Machine-learning estimates, not calculations

| Compound | Method | Remark | Result |
|---|---|---|---|
| NiAl(110) (Pm3̄m) deposited on ZnGa₂O₄(100) (Fd3̄m) | ML-estimated r2SCAN+rVV10 | this method failed a lab check: work of separation | work of separation per unit area 1.82 J m-2 |
| P42/mnm TaO2(100) on Fm-3m K2O(111) | ML-estimated r2SCAN+rVV10 | this method failed a lab check: work of separation | work of separation per unit area 0.48 J m-2 |
| Ga(001) (Cmce) deposited on NiSi₂(110) (Fm3̄m) | ML-estimated r2SCAN+rVV10 | - | work of separation per unit area 1.52 J m-2 |
| MgGeN₂(010) (Pna2₁) deposited on YScO₃(100) (Pnma) | ML-estimated r2SCAN+rVV10 | - | work of separation per unit area 1.69 J m-2 |
| V(111) (Im3̄m) deposited on ScAl₃(111) (Pm3̄m) | ML-estimated r2SCAN+rVV10 | - | work of separation per unit area 3.34 J m-2 |
| Au(001) on B-ended VB2(0001) (aluminium diboride structure) | ML-estimated r2SCAN+rVV10 | this method has passed no lab check, and failed one on pairs that react | interface separation energy 2.58 J m-2 |
| In(110) (I4/mmm) deposited on CdSiAs₂(110) (I4̄2d) | ML-estimated r2SCAN+rVV10 | this method failed a lab check: work of separation | work of separation per unit area 0.92 J m-2 |
| Co(100) (Fm3̄m) deposited on TaIr₃(111) (Pm3̄m) | ML-estimated r2SCAN+rVV10 | - | work of separation per unit area 4.56 J m-2 |
| LaZn(110) (Pm3̄m) deposited on FePt(001) (P4/mmm) | ML-estimated r2SCAN+rVV10 | - | work of separation per unit area 3.5 J m-2 |
| LiPb(011̄2) (R3̄m) deposited on SiO₂(101̄1) (P3₂21) | ML-estimated r2SCAN+rVV10 | this method failed a lab check: work of separation | work of separation per unit area 1.91 J m-2 |
| MgAu(110) (Pm3̄m) deposited on GeSe(100) (Pnma) | ML-estimated r2SCAN+rVV10 | this method failed a lab check: work of separation | work of separation per unit area 0.9 J m-2 |
| Pnnm RuP2(010) on I4/m CsAgO(101) | ML-estimated r2SCAN+rVV10 | - | work of separation per unit area 0.51 J m-2 |
| RuAl(100) (Pm3̄m) deposited on CaMg₂Sb₂(101̄1) (P3̄m1) | ML-estimated r2SCAN+rVV10 | this method failed a lab check: work of separation | work of separation per unit area 2.55 J m-2 |
| Fm-3m Pt(100) on I4/mcm Ir3Si(001) | ML-estimated r2SCAN+rVV10 | - | work of separation per unit area 4.86 J m-2 |
| TaNi₂(110) (I4/mmm) deposited on RuO₂(101) (P4₂/mnm) | ML-estimated r2SCAN+rVV10 | - | work of separation per unit area 3.81 J m-2 |
| Mo₃Ge(110) (Pm3̄n) deposited on HfO₂(001) (P4₂/nmc) | ML-estimated r2SCAN+rVV10 | this method failed a lab check: work of separation | work of separation per unit area 2.05 J m-2 |
| CuAu₃(110) (Pm3̄m) deposited on NbIr₃(110) (Pm3̄m) | ML-estimated r2SCAN+rVV10 | - | work of separation per unit area 4.55 J m-2 |
| PtSb(101̄0) (P6₃/mmc) deposited on TiSe₂(0001) (P3̄m1) | ML-estimated r2SCAN+rVV10 | - | work of separation per unit area 0.37 J m-2 |
| NiSb(101̄0) (P6₃/mmc) deposited on NaYS₂(0001) (R3̄m) | ML-estimated r2SCAN+rVV10 | this method failed a lab check: work of separation | work of separation per unit area 0.38 J m-2 |
| YGe(001) (Cmcm) deposited on HoHg(111) (Pm3̄m) | ML-estimated r2SCAN+rVV10 | - | work of separation per unit area 1.94 J m-2 |
| MoP₂(010) (Cmc2₁) deposited on RuAl₂(101) (Fddd) | ML-estimated r2SCAN+rVV10 | this method failed a lab check: work of separation | work of separation per unit area 2.17 J m-2 |
| MgCu₂(100) (Fd3̄m) deposited on CdUO₄(010) (Cmmm) | ML-estimated r2SCAN+rVV10 | this method failed a lab check: work of separation | work of separation per unit area 1.73 J m-2 |
| Fm-3m NbN(100) on I4/mmm Cs2HgO2(110) | ML-estimated r2SCAN+rVV10 | this method failed a lab check: work of separation | work of separation per unit area 1.19 J m-2 |
| Ti₃AlC₂(0001) (P6₃/mmc) deposited on Gd₂BiO₂(001) (I4/mmm) | ML-estimated r2SCAN+rVV10 | - | work of separation per unit area 3.46 J m-2 |
| Zr(0001) on NaF(001) (rock salt structure) | ML-estimated r2SCAN+rVV10 | this method failed a lab check: a work of adhesion's change between two substrates | interface separation energy 0.59 J m-2 |
| NiGe(001) (Pnma) deposited on AuSn(101̄0) (P6₃/mmc) | ML-estimated r2SCAN+rVV10 | - | work of separation per unit area 1.64 J m-2 |
| SiO₂(101̄0) (P3₂21) deposited on CaCO₃(101̄4) (R3̄c) | ML-estimated r2SCAN+rVV10 | - | work of separation per unit area 2.04 J m-2 |
| Sr(111)/RuSi(110) (caesium chloride structure) interface | ML-estimated r2SCAN+rVV10 | this method has passed no lab check, and failed one on pairs that react | interface separation energy 1.92 J m-2 |
| Ta₃AlC₂(0001) (P6₃/mmc) deposited on IrGe(101) (Pnma) | ML-estimated r2SCAN+rVV10 | - | work of separation per unit area 4.73 J m-2 |
| Fm-3m GdSb(100) on R-3m Ti8C5(0001) | ML-estimated r2SCAN+rVV10 | - | work of separation per unit area 2.84 J m-2 |
| Ag(111) (Fm3̄m) deposited on LaYO₃(110) (Pnma) | ML-estimated r2SCAN+rVV10 | this method failed a lab check: work of separation | work of separation per unit area 0.77 J m-2 |
| Dy₂O₂Te(102) (I4/mmm) deposited on ZnS(100) (F4̄3m) | ML-estimated r2SCAN+rVV10 | - | work of separation per unit area 0.91 J m-2 |